Estimates for ideal, clean interfaces

a film of β-W(111) on tetragonal TiAl3(101) was studied in ML-estimated r2SCAN+rVV10, where its work of separation equals 4.9 J/m².